Rough figures, taken from calculations and perturbed at random.

Approximate DFT (r2SCAN) puts the site energy w.r.t. the main interface site (substituting for Ga, 4th GaAs atomic layer) for Be substituting for Al or Ga at the AlAs/GaAs(001) interface (1.56×10¹⁴ per cm²) at -0.08 eV.
The energy on the substitutional site in the first atomic layer of Si relative to the main interface site for S in place of Ge or Si at the interface of Si0.5Ge0.5 on Si(001) (1.69×10¹⁴ per cm²) (remark: the alloy is an ordered stand-in), according to approximate DFT (r2SCAN), is 0.03 eV.
Applied to Zn in place of Ge or Si at the interface of Si0.5Ge0.5 on Si(001) (1.69×10¹⁴ per cm²) (remark: the alloy is an ordered stand-in), approximate DFT (r2SCAN) gives the energy at the substitutional site in the third Si atomic layer relative to the main interface site as about 0.44 eV.
For Mg substituting for Al or Ga at the AlAs/GaAs(001) interface (1.56×10¹⁴ per cm²), the approximate DFT (r2SCAN) site energy w.r.t. the main interface site (substituting for Ga, 4th GaAs atomic layer) is 0.03 eV.
The energy at the substitutional site in the third Si atomic layer relative to the main interface site for B in place of Ge or Si at the interface of Si0.5Ge0.5 on Si(001) (1.69×10¹⁴ per cm²) (remark: the alloy is an ordered stand-in), according to approximate DFT (r2SCAN), is 0.1 eV.
For Cd in place of Ga or In at the interface of In0.25Ga0.75N on GaN(0001) (2.85×10¹⁴ per cm²) (remark: a nearly equal site gives another shift), approximate DFT (r2SCAN) gives the energy relative to the main interface site (Ga site, third atomic layer of GaN) as about 0.2 eV.
The approximate DFT (r2SCAN) prediction for the ΔE (interstitial in Si bulk minus main interface site) of Li as an interstitial at the interface of Si0.5Ge0.5 on Si(001) (1.69×10¹⁴ per cm²) (remark: the alloy is an ordered stand-in) is 0.07 eV.
Going by approximate hybrid DFT (HSE06), the site energy when replacing aluminum in the second atomic layer of Al0.25Ga0.75N, with the main interface site taken as zero for B substituting for Al or Ga at the Al0.25Ga0.75N/GaN(0001) interface (2.85×10¹⁴ per cm²) should be -0.03 eV.
Applied to an interstitial chlorine atom at the interface of In0.5Ga0.5As grown on (001)-oriented InP (1.43×10¹⁴ per cm²) (remark: a nearly equal site gives another shift), approximate hybrid DFT (HSE06) gives the energy of an interstitial in bulk InP relative to the main interface site as 0.53 eV.
Next is substitutional S on the As site at the In0.25Ga0.75As/GaAs(001) interface (1.56×10¹⁴ per cm²), where approximate hybrid DFT (HSE06) puts the E(As site, bulk In0.25Ga0.75As) − E(main interface site) at about -0.04 eV.
